compound	symmetry	functional	result
SnBiBS4	P21	ML-r2SCAN+rVV10 and r2SCAN	maximum clamped-film piezoelectric constant e31,f 0.36 C m⁻²
SmInSb₂	P4/nmm	ML-GGA-PBEsol	mass per unit volume 7.9 g/cm³
Er2RhMg8	P4/mmm	ML-r²SCAN	ε2^inter(2 eV) 14
tetragonal AlInP₂ (112) [zincblende (110)] covered by rock-salt MgO (100)	-	ML-r2SCAN+rVV10 with HSE06 band edges	conduction band offset (film relative to the substrate) 2.4 eV